Machine-learning estimates, not calculations

At the estimated DFT-HSE06 level, Ga on the N site paired with La on the B site (Ga(N)–La(B)) in h-BN (remark: shallow levels aren't counted) shows a transition level above valence band (+2/+1) of 1.95 eV.

According to ML-predicted DFT-HSE06, Be in an interstitial position paired with vanadium in an interstitial position in 4H-SiC (remark: shallow levels aren't counted) has a transition level above valence band (+4/+3) of 0.32 eV.

According to ML-estimated DFT-HSE06, C on the Hf site paired with Si on the Hf site (C(Hf)–Si(Hf)) in monoclinic HfO2 (remark: shallow levels aren't counted) has a transition level above valence band (-2/-3) of 4.89 eV.

At the estimated DFT-HSE06 level, C on the N site paired with K on the Ga site (C(N)–K(Ga)) in wurtzite GaN shows a binding energy (positive if they attract) (C_N(+1) + K_Ga(+1) → C_N–K_Ga(+2)) of 3.12 eV.